Machine-learning estimates, not calculations

compound, system, method, binding energy (positive if they attract) (F_C(0) + Li_i(+1) → F_C–Li_i(+1)) [eV]
4H-SiC, F on C's site next to interstitial Li, ML-estimated HSE06, 1.42